Machine-learning estimates for materials that may not exist (not calculations):

| Formula | Symmetry | System | Theory | Remark | Result |
|---|---|---|---|---|---|
| Sc(0001) on a corundum-type Ga2O3(11−20) substrate | - | - | ML-r2SCAN+rVV10 with HSE06 band edges | - | electron barrier height 0.14 eV |
| Rh(111) on a CeO2(110) substrate | - | - | ML-r2SCAN+rVV10 with HSE06 band edges | - | electron barrier height 1.01 eV |
| In2Pb2Sc5 | No. 64 | - | ML-r2SCAN meta-GGA | - | shear modulus of elasticity 34.5 GPa |
| LaLiO4Si | No. 14 | - | ML-HSE06 hybrid DFT | - | predicted band gap 6.54 eV |
| GeN2O2Ti5 | No. 59 | - | ML-r2SCAN meta-GGA | - | shear modulus of elasticity 105 GPa |
| Cu(111) covered by BaTe2(101), coincidence cell 3 | - | - | ML-r2SCAN+rVV10 | this method failed a lab check | ideal work of separation (W_sep) 1.53 J m⁻² |
| Zn2SeS | Cm | - | ML-GW (G0W0 from r2SCAN) | - | predicted band gap 3.10 eV |
| Co9TaY2 | No. 221 | - | ML-r2SCAN meta-GGA | - | electron-phonon resistivity at 300 K 53 micro-ohm cm |
| CuGaSe2(101) covered by Pb(100) | - | - | ML-r2SCAN+rVV10 | this method failed a lab check | ideal work of separation (W_sep) 0.60 J m⁻² |
| As4SiSnZn2 | No. 82 | Li_Zn, in the growth limit that most favours this defect | ML-r2SCAN with HSE06 band edges | further charges may be stable | formation energy with the Fermi level at midgap 0.13 eV |
| BaMgSe2Sn5Te6 | No. 2 | V_Sn | ML-HSE06 hybrid DFT | further charges may be stable | ε(0/1-) − Ev 0.02 eV |
| Ca3LaNi2Co2N4 | P-4 | - | ML-HSE06 hybrid DFT | - | predicted band gap 0.03 eV |
| Al37H32N31 glass (mass density 2.170 g cm⁻³) | - | - | ML-r2SCAN+rVV10 | a learned potential made the glass | Young's modulus of elasticity 169 GPa |
| In0.625Ga0.375As0.6875P0.3125–In0.875Ga0.125As0.5P0.5 heterointerface, strained to InP (001) | - | - | ML-HSE06 + SOC | this method failed a lab check | conduction band offset (In0.875Ga0.125As0.5P0.5 relative to In0.625Ga0.375As0.6875P0.3125) 0.00 eV |
| Al2O3-HfO2 glass (29.1 mol% HfO2, balance Al2O3) | - | - | ML-r2SCAN meta-GGA | a learned potential made the glass | total dielectric constant (electronic + ionic) 10.3 |
| Cd4Mn2S6Sc2Te3(010) surface | No. 13 | from the bulk band edges | ML-HSE06 hybrid DFT | - | E_vac − E_VBM 5.40 eV |
| O6Ra2TeZn | No. 166 | Br_Te | ML-r2SCAN meta-GGA | further charges may be stable | ε(1+/0) − Ev 1.69 eV |
| CaGdNi6P5 | P-4m2 | - | ML-r2SCAN meta-GGA | - | electron-phonon resistivity at 300 K 33.0 micro-ohm cm |
| GaIn3N4 | No. 8 | single In ↔ Ga site swap, charge: 0 | ML-r2SCAN meta-GGA | - | antisite pair formation energy (nearby sites) -0.36 eV |
| Cd6TlSb4Br3 | Cmcm | (110) surface | ML-r2SCAN+rVV10 | - | surface energy σ 0.33 J m⁻² |
| monolayer InSe on CoSi2(111) | - | - | ML-r2SCAN+rVV10 with HSE06 band edges | this method failed a lab check | electron barrier height 0.74 eV |
| MgPb3Sr | No. 119 | - | ML-GGA-PBEsol | - | electron-phonon resistivity at 300 K 57 micro-ohm cm |
| MgMnZr2Se6 | Fdd2 | - | ML-r2SCAN meta-GGA | - | predicted band gap 0.83 eV |
| tetragonal Er2Ge2O7(103) surface | - | - | ML-r2SCAN+U | - | surface energy σ 1.42 J m⁻² |
| Ag2CdS2Se2Sn | No. 5 | Ge_S | an ML model of the study of a defect (r2SCAN+rVV10, against HSE06's band edges) | further charges may be stable | defect formation energy for a midgap Fermi level, minimized over the allowed atomic chemical potentials 2.41 eV |
| AlBaFO4Sr2 | No. 140 | V_F | ML-HSE06 hybrid DFT | further charges may be stable | ε(0/1-) − Ev 4.82 eV |
| Li3Cd2SiAs | P-4m2 | - | ML-r2SCAN meta-GGA | - | hole effective mass 0.247 m_0 |
| Ru(0001) on ScPO4(100) (zircon structure) | - | - | ML-r2SCAN+rVV10 with HSE06 band edges | - | electron barrier height 2.27 eV |
| TmIn3(111) covered by hexagonal NbN(10-10), coincidence cell 3 | - | - | ML-r2SCAN+rVV10 | this method failed a lab check | ideal work of separation (W_sep) 1.83 J m⁻² |
| amorphous Sb83La17 oxide | - | - | an ML model of a learned potential | - | mass density (ρ) 4.77 g cm⁻³ |
| Rb2K2ZrPo4 | Pbcn | Ca on Rb's site | ML-HSE06 hybrid DFT | further charges may be stable | ε(0/1-) − Ev 2.48 eV |
| FeSi15H14 | P1 | Mn on Fe's site | an ML model of the study of a defect (r2SCAN, against HSE06's band edges) | further charges may be stable | defect formation energy for a midgap Fermi level, minimized over the allowed atomic chemical potentials -0.10 eV |